According to ML-r²SCAN with HSE06's shift, glassy hafnium lanthanum silicon oxynitride (La/(Hf+La+Si) = 0.23, Si/(Hf+La+Si) = 0.07, N/(N+O) = 0.22) (remark: a learned potential made the glass; this method failed a lab check) has a predicted Tauc gap energy E$_{T}$ of 3.93 eV.
According to ML-r2SCAN, Cs$_{8}$Sc$_{8}$Te$_{7}$Se$_{9}$ (P1) (remark: without LO-TO splitting) has a highest phonon wavenumber at q = 0 (without LO–TO splitting) of 306 cm^-1.
According to ML-HSE06, In$_{6}$Ga$_{14}$B$_{8}$As$_{2}$O$_{47}$ (Cmc2$_{1}$) has a predicted energy gap of 3.95 eV.
At the ML-r²SCAN on a learned potential's paths level, migration of the silver vacancy in ScAg$_{5}$ (P-62m) (path: the easiest) shows a diffusion energy barrier of 0.48 eV.
According to ML-HSE06, RbCdTaS$_{4}$ (001) (Pnma) (from the bulk band edges) has an ionization potential of 6.02 eV.
According to ML-HSE06, Sc$_{18}$Re$_{3}$NiMo$_{2}$O$_{43}$ (P-1) has a predicted energy gap of 1.32 eV.
According to ML-r2SCAN, Cu alloyed with Au (T = 400 K) has a Gibbs free energy of grain boundary segregation of -0.34 eV.
At the ML-r²SCAN with HSE06 band edges level, interstitial H in In3PO4 (P63) (in the growth that favours it most) (remark: further charges may be stable) shows a defect formation energy at mid-gap of 1.50 eV.
At the ML-r²SCAN+rVV10 level, AgCuIn$_{2}$S$_{4}$ (I-4) (at 300 K) shows an isotope-pure lattice thermal conductivity (LTC) of 2.17 W/m·K.
According to ML-RPBE, Nb$_{3}$Ni$_{2}$ (110) (I4/mmm) has a ΔE_H (RPBE) of -0.79 eV.
According to ML-r2SCAN, glassy W$_{0.36}$Ta$_{0.32}$Hf$_{0.18}$Y$_{0.14}$O$_{2.45}$ (remark: a learned potential made the glass) has a static dielectric constant ε$_{0}$ of 13.9.
At the ML-r²SCAN on a learned potential's paths level, migration of the lanthanum vacancy in La$_{3}$TaO$_{7}$ (C222$_{1}$) (ion charge: 3, path: the easiest) shows a diffusion energy barrier of 2.00 eV.